Estimates for ideal, clean interfaces

Q: What does estimated r²SCAN+rVV10 give for the L12 VRh3(110)/cubic C(110) interface (remark: this method failed a lab check: work of separation)?
A: The work of separation is 4.72 J m⁻².

Task: estimate the estimated r²SCAN+rVV10 result for I41/amd Zr9S2(001) on P-421c Pd4S(001).
Answer: work of separation 5.13 J m⁻²

Task: estimate the estimated r²SCAN+rVV10 result for the Cu3Au-type PaIr3(100)/orthorhombic BaCl2(001) interface (remark: this method failed a lab check: work of separation).
Answer: work of separation 0.96 J m⁻²

Q: What does estimated r²SCAN+rVV10 give for the hexagonal ScB2(10-11)/C15 HfMo2(111) interface?
A: The work of separation is 4.59 J m⁻².

Q: What does estimated r²SCAN+rVV10 give for the tetragonal K2PtCl4(001)/rhombohedral Ga2O3(10-11) interface?
A: The work of separation is 0.42 J m⁻².

Task: estimate the estimated r²SCAN+rVV10 result for the tetragonal Mo5Si3(100)/fcc Pt(111) interface.
Answer: work of separation 4.87 J m⁻²

Q: What does estimated r²SCAN+rVV10 give for P6222 NbSi2(10-10) on P42/mnm SnO2(110) (remark: this method failed a lab check: work of separation)?
A: The work of separation is 2.39 J m⁻².

Q: What does estimated r²SCAN+rVV10 give for the cubic YMg(110)/cubic ZnSe(110) interface (remark: this method failed a lab check: work of separation)?
A: The work of separation is 1.83 J m⁻².

Q: What does estimated r²SCAN+rVV10 give for the monoclinic NbSb2(20-1)/grossite CaAl4O7(110) interface (remark: this method failed a lab check: work of separation)?
A: The work of separation is 0.81 J m⁻².

Q: What does estimated r²SCAN+rVV10 give for the orthorhombic YSi(010)/cubic GaAs(110) interface (remark: this method failed a lab check: work of separation)?
A: The work of separation is 1.42 J m⁻².

Task: estimate the estimated r²SCAN+rVV10 result for the orthorhombic Sr2PdO3(001)/InSe(0001) [P-6m2] interface.
Answer: work of separation 0.43 J m⁻²

Q: What does estimated r²SCAN+rVV10 give for P63/mmc Ta2GaC(0001) on Fm-3m SrF2(111) (remark: this method failed a lab check: work of separation)?
A: The work of separation is 0.61 J m⁻².

Task: estimate the estimated r²SCAN+rVV10 result for the hexagonal Zr5Al3C(10-10)/hexagonal HfB2(0001) interface.
Answer: work of separation 5.15 J m⁻²

Q: What does estimated r²SCAN+rVV10 give for the orthorhombic PtGe(101)/cubic GeTe(111) interface (remark: this method failed a lab check: work of separation)?
A: The work of separation is 1.33 J m⁻².

Q: What does estimated r²SCAN+rVV10 give for Pm-3m TbMg(110) on Fddd BaAu2P4(001) (remark: this method failed a lab check: work of separation)?
A: The work of separation is 2.43 J m⁻².

Q: What does estimated r²SCAN+rVV10 give for the L12 CuAu3(110)/C15 NdPt2(110) interface?
A: The work of separation is 3.28 J m⁻².